| compound | space group | theory | remark | predicted VBM–CBM gap [eV] |
|---|---|---|---|---|
| Cd2Rb4P2Se10O | P-4m2, tetragonal | ML-DD-r2SCANH with spin-orbit coupling | - | 3.17 |
| Rb3Ag2HgBr9 | P-3m1 | ML-HSE06 | - | 0.00 |
| LiSr7V15AsO32 | Cm | ML-HSE06 | - | 1.50 |
| Bi2Hg2CaSrNa2 | I-42d, tetragonal | ML-G0W0 with spin-orbit coupling | - | 0.47 |
| TiAg3NaS4 | P-43m, cubic | ML-HSE06 | - | 2.55 |
| NdC6N9 | Cmcm | ML-DD-RSH-CAM | 4f levels left out | 6.70 |
| Dy2O3 | C2/m | ML-HSE06 | 4f levels left out | 5.68 |
| RbNb3VCl11 | C2 | ML-HSE06 | - | 1.39 |
| HgCd2Na6Te5 | Iba2, orthorhombic | ML-HSE06 | - | 1.97 |
| In2MnHg4Te8 | I-4m2, tetragonal | ML-DD-r2SCANH with spin-orbit coupling | - | 0.88 |
| Sc2Ca2O5 | P4/mmm, tetragonal | ML-HSE06 | - | 3.36 |
| MgLuB5O10 | Ibam, orthorhombic | ML-HSE06 | - | 7.13 |
| CaGaTiN3 | Cc | ML-HSE06 | - | 3.82 |
| ThHfRb3K3F14 | P21, monoclinic | ML-HSE06 | - | 8.26 |
| Tc2PbO3F6 | P-3m1, trigonal | ML-HSE06 | - | 3.07 |
| InPt2S3 | P-3m1 | ML-HSE06 | - | 0.14 |
| SnZrNa2O4 | P2/m, monoclinic | ML-HSE06 | - | 2.14 |
| H23C33N2O4F7 | P-1, triclinic | ML-HSE06 | - | 3.10 |
| BaSbTe3 | P21/c, monoclinic | ML-HSE06 | - | 0.74 |
| ZnSr2F6 | I4/mmm, tetragonal | ML-HSE06 | - | 7.03 |
| ScSe2H | Pmn21, orthorhombic | ML-HSE06 | - | 1.99 |
| WFe3Zn2Mg7O15 | P1, triclinic | ML-HSE06 | - | 2.04 |
| GeSe3S | P43212, tetragonal | ML-DD-r2SCANH with spin-orbit coupling | - | 2.49 |
| Na3Si3N5 | P-1, triclinic | ML-HSE06 | - | 4.13 |